Approximate values from a learned model for known or invented materials (not calculations)

Q: What does ML-DFT-r2SCAN give for RePt(111) surface (space group Pmma, No. 51)?
A: The r²SCAN ΔE_ads(Cl) is -1.65 eV.

Q: What does ML-DFT-r2SCAN give for Ba2Rh3Zn5(120) surface (space group Ibam, No. 72)?
A: The r²SCAN ΔE_ads(S) is -2.16 eV.